Crystal & Space group & Case & Functional & Remark & Result \\
\hline
Ni$_{2}$Zn$_{3}$ & P$\bar{3}$m1, #164 & neutral Ni vacancy (VNi), at the Ni-rich extreme & ML-DFT-r2SCAN & - & formation energy E$_{f}$ 0.80 eV \\
Al$_{2}$SnPbO$_{4}$ & R$\bar{3}$, #148 & - & ML-DFT-r2SCAN & - & electron-phonon resistivity at 300 K 15.9 μΩ cm \\
GdPd2O4 & I41/a & (211) surface & ML-DFT-r2SCAN & - & surface energy γ 1.51 J m-2 \\
non-crystalline Te$_{0.75}$Lu$_{0.25}$O$_{1.88}$ & - & - & ML-r2SCAN+rVV10 & a learned potential made the glass & volumetric mass density 6.13 g cm⁻³ \\